Crystal  Symmetry  Functional  Electron density-of-states effective mass [m_0]
NaRbTiCl6  P312  ML-r²SCAN+rVV10  16.9